Estimated by a model fitted to DFT

1. Pm-3m MgAu(111) on Fm-3m LaH2(111): ML-predicted r2SCAN+rVV10 work of separation 1.68 J/m²
2. Fd-3m Si(111) on P63mc ZnS(0001)A: ML-predicted r2SCAN+rVV10 work of separation 1.53 J/m²
3. tetragonal Sn(101)/zircon-type ZrSiO4(100) interface: ML-predicted r2SCAN+rVV10 (remark: this method failed a lab check: work of separation) work of separation 0.59 J/m²
4. hexagonal AlB2(10-11)/NaCl-type ThGe(100) interface: ML-predicted r2SCAN+rVV10 work of separation 2.27 J/m²
5. Fm-3m ScSe(100) on Pm-3m NbIr3(110): ML-predicted r2SCAN+rVV10 work of separation 3.43 J/m²
6. C2/m Nb2Se(100) on Pm-3m CsAu(110): ML-predicted r2SCAN+rVV10 (remark: this method failed a lab check: work of separation) work of separation 0.85 J/m²
7. tetragonal CoPt(100)/monoclinic Al2O3(100) interface: ML-predicted r2SCAN+rVV10 (remark: this method failed a lab check: work of separation) work of separation 0.79 J/m²
8. tetragonal CoSn2(101)/trigonal CaZn2As2(10-11) interface: ML-predicted r2SCAN+rVV10 (remark: this method failed a lab check: work of separation) work of separation 0.6 J/m²